- NaDyO₂ (No. 62): ML-r²SCAN (remark: without LO-TO splitting) highest optical phonon frequency at Γ 597 cm-1
- MgCdGe₂N₄ (No. 82): ML-r²SCAN r2SCAN electronic dielectric constant 5.47
- Al–Si–Hf–Zr–O–N glass (13.4 at.% Al, 13 at.% Si, 10.9 at.% Hf, 3.2 at.% Zr, 29.7 at.% O and 29.7 at.% N): ML-r2SCAN+rVV10 (remark: a learned potential made the glass) Young modulus 165 GPa
- LaY₂NbO₇ (No. 63), (011) surface, from the bulk band edges: ML-r²SCAN ionisation energy 6.31 eV